AlPtSe (Pca2_1), neutral v(Pt), under platinum-rich conditions
functional: ML-r2SCAN
formation energy: 2.17 eV